These calculated values have been blurred a little, so none is exact

## bixbyite In2O3 (space group Ia-3), Al on In's site next to Al on In's site
approximate HSE06 results
E_bind (EF = Ev + Eg/2, positive = bound): 0.09 eV

## zincite (ZnO), In–vacancy complex (InZn–VZn)
approximate HSE06 results
E_bind (In_Zn⁺ + Vac_Zn⁻ → (In_Zn-Vac_Zn)⁰, positive = bound): 1.16 eV

## zinc blende CdTe (space group F-43m), Ag–Ga complex (AgCd–GaCd)
approximate HSE06 results
E_bind (EF = Ev + Eg/2, positive = bound): 0.56 eV

## cubic BAs (space group F-43m), As on B's site next to C on As's site
approximate HSE06 results
remark: As_B–C_As(+1) can rearrange into a lower defect; As_B–C_As can rearrange into a lower defect
E_bind (p-type limit, EF = Ev, positive = bound): 1.88 eV

## sapphire (Al2O3), N–Zn complex (NO–ZnAl)
approximate HSE06 results
E_bind (N_O⁻ + Zn_Al⁻ → (N_O-Zn_Al)²⁻, positive = bound): -0.76 eV

## alpha-quartz SiO2 (space group P3221), S–vacancy complex (SO–VSi)
approximate HSE06 results
remark: S_O(+2) may not be converged; the host may rearrange around S_O(+2)
E_bind (S_O²⁺ + Vac_Si⁰ → (S_O-Vac_Si)²⁺, positive = bound): 12.24 eV

## β-Ga2O3 (space group C2/m), N–Zn complex (NO–ZnGa)
approximate HSE06 results
E_bind (N_O⁴⁺ + Zn_Ga⁻ → (N_O-Zn_Ga)³⁺, positive = bound): 1.76 eV

## 4H-SiC (space group P63mc), P–vacancy complex (PC–VSi)
approximate HSE06 results
remark: P_C–v_Si(0) can rearrange into a lower defect; P_C–v_Si can rearrange into a lower defect; v_Si can rearrange into a lower defect
E_bind (neutral defects, positive = bound): 4.83 eV

## zinc blende InP (space group F-43m), N–H complex (N_P–H_i)
approximate HSE06 results
E_bind (neutral defects, positive = bound): 1.47 eV

## wurtzite AlN, C–Sc complex (CN–ScAl)
approximate HSE06 results
remark: C_N–Sc_Al(+4) may not be converged; C_N(+4) may not be converged
E_bind (C_N⁴⁺ + Sc_Al⁰ → (C_N-Sc_Al)⁴⁺, positive = bound): 0.6 eV

## diamond cubic Si (space group Fd-3m), As–N complex (AsSi–NSi)
approximate HSE06 results
E_bind (p-type limit, EF = Ev, positive = bound): -0.18 eV

## 2H-MoS2 (space group P63/mmc), N–O complex (NS–OS)
approximate HSE06 results
remark: N_S–O_S(0) has its parts in two layers
E_bind (neutral defects, positive = bound): 0.13 eV